Within ML-DFT (r2SCAN), TiVSnC in P6<sub>3</sub>mc, No. 186 is found to have a Debye temperature θ<sub>D</sub> of 505 K.